{"formula": "LuOF", "sg": "R-3m", "case": "neutral Lu vacancy, Lu-rich", "xc": "ML-r²SCAN", "variation of the total magnetic moment [Bohr magnetons]": 1.11}
{"formula": "Be₂SeO", "sg": "I-42d", "case": "V_Be× defect, under beryllium-rich conditions", "xc": "ML-r²SCAN+rVV10", "variation of the total magnetic moment [Bohr magnetons]": 1.46}
{"formula": "Fe3PbP", "sg": "Pm-3m", "case": "neutral Fe vacancy, Fe-rich", "xc": "ML-r²SCAN", "variation of the total magnetic moment [Bohr magnetons]": -1.20}
{"formula": "barium aluminum antimonide Ba₃AlSb₃", "sg": "Cmce", "case": "V_Al× defect, under aluminum-rich conditions", "xc": "ML-r²SCAN+rVV10", "variation of the total magnetic moment [Bohr magnetons]": 1.00}
{"formula": "Cd₄Hg₂Se₃S₃", "sg": "Pnna", "case": "V_Cd× defect, under cadmium-rich conditions", "xc": "ML-r²SCAN+rVV10", "variation of the total magnetic moment [Bohr magnetons]": 0.00}
{"formula": "Au3SbEr3", "sg": "Pnma", "case": "neutral Sb vacancy, Sb-rich", "xc": "ML-r²SCAN", "remark": "4f moments left out", "variation of the total magnetic moment [Bohr magnetons]": 0.00}
{"formula": "Cu-Zn compound Cu₃Zn", "sg": "Pm-3n", "case": "V_Cu× defect, under copper-rich conditions", "xc": "ML-r²SCAN", "variation of the total magnetic moment [Bohr magnetons]": 0.00}
{"formula": "yttrium niobate", "sg": "P2/c", "case": "V_O× defect, under oxygen-rich conditions", "xc": "ML-r²SCAN", "variation of the total magnetic moment [Bohr magnetons]": 0.00}
{"formula": "Pd-Cu compound Pd₃Cu₇", "sg": "Im-3m", "case": "V_Cu× defect, under copper-rich conditions", "xc": "ML-r²SCAN", "variation of the total magnetic moment [Bohr magnetons]": 0.00}
{"formula": "lanthanum ruthenium zinc boride LaRu₂Zn₂B", "sg": "P4/mmm", "case": "V_Ru× defect, under ruthenium-rich conditions", "xc": "ML-r²SCAN", "variation of the total magnetic moment [Bohr magnetons]": 0.00}
{"formula": "Y-Ag compound Y₂Ag₇", "sg": "Cmcm", "case": "V_Ag× defect, under silver-rich conditions", "xc": "ML-r²SCAN", "variation of the total magnetic moment [Bohr magnetons]": 0.00}
{"formula": "Zr4Al3", "sg": "P6/mmm", "case": "neutral Al vacancy, Al-rich", "xc": "ML-r²SCAN", "variation of the total magnetic moment [Bohr magnetons]": -0.01}